Estimates for ideal, clean interfaces

{"compound": "Au(110) (Fm-3m)/AlF3(01-12) (R-3c) interface", "method": "ML-predicted r²SCAN+rVV10", "remark": "this method failed a lab check: work of separation", "work of separation per unit area [J m⁻²]": 0.35}
{"compound": "ScNi2(111) (Fd-3m)/FeNi(001) (P4/mmm) interface", "method": "ML-predicted r²SCAN+rVV10", "work of separation per unit area [J m⁻²]": 4.43}
{"compound": "Pm-3m BaSnO3(100) on F-43m TiNiSn(110)", "method": "ML-predicted r²SCAN+rVV10", "work of separation per unit area [J m⁻²]": 2.5}
{"compound": "Pnma AlO2H(100) on Pm-3m SrZrO3(100)", "method": "ML-predicted r²SCAN+rVV10", "work of separation per unit area [J m⁻²]": 0.93}
{"compound": "TiSe(10-10) (P6_3/mmc)/MgAl2C2(10-11) (P-3m1) interface", "method": "ML-predicted r²SCAN+rVV10", "remark": "this method failed a lab check: work of separation", "work of separation per unit area [J m⁻²]": 1}
{"compound": "Gd2Sn2O7(110) (Fd-3m)/BiAlO3(11-20) (R3c) interface", "method": "ML-predicted r²SCAN+rVV10", "work of separation per unit area [J m⁻²]": 1.38}
{"compound": "P-3m1 Sc2C(0001) on Pm-3m TbZn(100)", "method": "ML-predicted r²SCAN+rVV10", "work of separation per unit area [J m⁻²]": 2.32}
{"compound": "Pnma Ir3Si4(100) on Pm-3m ThRh3(100)", "method": "ML-predicted r²SCAN+rVV10", "work of separation per unit area [J m⁻²]": 5.44}
{"compound": "FeAl3Si2(100) (Pbcn)/TiN(100) (Fm-3m) interface", "method": "ML-predicted r²SCAN+rVV10", "work of separation per unit area [J m⁻²]": 1.3}
{"compound": "TaIr3(100) (Pm-3m)/WO3(001) (P4/nmm) interface", "method": "ML-predicted r²SCAN+rVV10", "remark": "this method failed a lab check: work of separation", "work of separation per unit area [J m⁻²]": 1.7}
{"compound": "ZrRu(110) (Pm-3m)/ZnCr2O4(100) (Fd-3m) interface", "method": "ML-predicted r²SCAN+rVV10", "remark": "this method failed a lab check: work of separation", "work of separation per unit area [J m⁻²]": 3.46}
{"compound": "PtAs2(100) (Pa-3)/MgO(100) (Fm-3m) interface", "method": "ML-predicted r²SCAN+rVV10", "work of separation per unit area [J m⁻²]": 0.56}